About these data: all values are estimated by a machine-learned model of the named method and are neither calculated nor measured. Some random noise has been added.

As for the Ta(110)/Ti-ended 211 MAX-type Ti2AlN(0001) stack with O at 5.2 atoms per nm² between the layers (remark: not checked against measurements), the interfacial work of separation with surrogate r2SCAN comes out at 3.6 J/m².
For reference, the surrogate r2SCAN+rVV10 relaxed separation work (lower of the values for leaving the impurity on the film or on the substrate) for Ag(001) on corundum-type In2O3(0001) with Cl at 1/4 monolayer coverage where the two meet (remark: this method failed a lab check: a work of adhesion's change between two substrates) is about 0.80 J/m2.
Modelling a film of Ni(001) on Pd-ended delafossite-type PdCoO2(0001) with S impurities at 1.1e15 cm⁻² at the interface (remark: this method has passed no lab check, and failed one on pairs that react) with surrogate r2SCAN+rVV10, one finds that the relaxed work of separation (impurity left on the energetically preferred surface) is 3.3 J/m².
Surrogate r2SCAN+rVV10 predicts the work of separation (relaxed, with the impurity staying on whichever surface gives the lower energy) for the W(110)/Nb2C(0001) (anti-CdI2 structure) junction incorporating a sheet density of 5.9e14 N atoms per cm² (remark: this method has passed no lab check, and failed one on pairs that react) to be 4.2 J/m².
Here the relaxed separation energy per unit area for Ru(0001) deposited over Cl at a coverage of 2/3 ML on Ni2B(101) (CuAl2 structure) (remark: not checked against measurements) is given by surrogate r2SCAN as 0.8 J/m2.
The entry for the Cu(111)-on-Ni2Si(210) (Co2Si structure) interface carrying 14.5 atoms of S per square nanometre (remark: this method has passed no lab check, and failed one on pairs that react) records the surrogate r2SCAN+rVV10 film-substrate work of separation (including relaxation, with the impurity remaining on the surface where it is more stable) as about 2.5 J/m².
With exchange and correlation described by surrogate r2SCAN, the work of separation after relaxation for the interface between Bi(0001) and Fe2P-type Pd2Si(10-11) containing O at 7.8 atoms per nm² (remark: not checked against measurements) is 0.8 J/m2.
The relaxed separation energy per unit area for the Pd(111)/Hf-ended orthorhombic perovskite-type SrHfO3(101) interface after the addition of 1.2e15 atoms/cm² of P (remark: not checked against measurements), according to surrogate r2SCAN, is about 0.2 J/m².
We report the surrogate r2SCAN+rVV10 relaxed work of separation (cost per unit area of detaching the film, with the impurity on the more favourable face) for a film of Au(001) on Ta2B(101) (CuAl2 structure) with 5.4 atoms of S per square nanometre at the interface (remark: this method has passed no lab check, and failed one on pairs that react) as about 1.1 J/m2.
For the Li(110)/ZrN(001) (rock salt structure) junction incorporating 1.08 ML of H (remark: this method has passed no lab check, and failed one on pairs that react), we find the surrogate r2SCAN+rVV10 work of separation to be about 1.95 J/m².
Checked the surrogate r2SCAN relaxed film-substrate work of separation for the W(110)/SrO-ended SrTiO3(001) (cubic perovskite structure) junction incorporating 0.78 ML of N (remark: not checked against measurements) and got 1.35 J/m².
Note that the surrogate r2SCAN+rVV10 relaxed work of separation (impurity left on the energetically preferred surface) for Co(0001)/SiO2(0001) (quartz structure) with 11.3 S atoms per square nanometre between film and substrate (remark: this method failed a lab check: a work of adhesion's change between two substrates) is 0.4 J/m².
[surrogate r2SCAN+rVV10] The relaxed work of adhesion for the Bi(0001)/fluorite-type CoSi2(111) interface after the addition of 0.86 ML of Ti (remark: this method has passed no lab check, and failed one on pairs that react) is 1.90 J/m2.
